Estimated by a model fitted to DFT

{"compound": "HfZrO4", "space_group": "#7", "system": "Fe–N defect pair (Fe_Hf–N_O), ordered alloy phase", "method": "ML-estimated HSE06", "Eb (positive if bound) for Fe_Hf^0 + N_O^5+ → (Fe_Hf-N_O)^5+ [eV]": 1.6}
{"compound": "c-Si", "system": "Bi–Mn defect pair (Bi_Si–Mn_i)", "method": "surrogate HSE06", "remark": "shallow levels aren't counted", "E(+/0) - E_VBM [eV]": 0.83}
{"compound": "β-Si3N4", "system": "Sb diffusing interstitially, q = -1", "method": "ML-r2SCAN", "migration barrier [eV]": 0.34}
{"compound": "HfO2", "space_group": "#29", "system": "substitutional Zr on the Hf site complexed with interstitial vanadium", "method": "ML-estimated HSE06", "remark": "shallow levels aren't counted", "E(3+/2+) - E_VBM [eV]": 2.61}
{"compound": "C", "space_group": "#227", "system": "P–H defect pair (P_C–H_i)", "method": "ML-estimated HSE06", "Eb (positive if bound) for P_C^+ + H_i^0 → (P_C-H_i)^+ [eV]": -0.22}
{"compound": "diamond-cubic Ge", "space_group": "#227", "system": "vacancy–K defect pair (V_Ge–K_i)", "method": "ML-estimated HSE06", "Eb (positive if bound) for V_Ge^2- + K_i^+ → (V_Ge-K_i)^- [eV]": 1.17}
{"compound": "sapphire (Al2O3)", "system": "Na–Si defect pair (Na_Al–Si_O)", "method": "estimated HSE06", "remark": "shallow levels aren't counted", "E(3−/4−) - E_VBM [eV]": 5.76}
{"compound": "4H-SiC", "system": "substitutional Ti on the Si site complexed with substitutional vanadium on the Si site", "method": "ML-estimated HSE06", "Eb (positive if bound) for Fermi level at the conduction band minimum [eV]": 0.06}
{"compound": "cubic CeO2", "system": "B–Na defect pair (B_Ce–Na_Ce)", "method": "ML-HSE06", "Eb (positive if bound) for B_Ce^0 + Na_Ce^- → (B_Ce-Na_Ce)^- [eV]": 1.19}
{"compound": "alpha-quartz SiO2", "system": "Li–Mg defect pair (Li_Si–Mg_Si)", "method": "surrogate HSE06", "Eb (positive if bound) for Fermi level at the valence band maximum [eV]": 2.67}
{"compound": "2H-WSe2", "space_group": "P63/mmc", "system": "S on Se's site next to interstitial Cl", "method": "ML-predicted HSE06", "Eb (positive if bound) for S_Se^0 + Cl_i^- → (S_Se-Cl_i)^- [eV]": 0.27}
{"compound": "2H-WS2", "space_group": "#194", "system": "Br–Ti defect pair (Br_S–Ti_W)", "method": "ML-HSE06", "Eb (positive if bound) for neutral pair from neutral constituents [eV]": 2.16}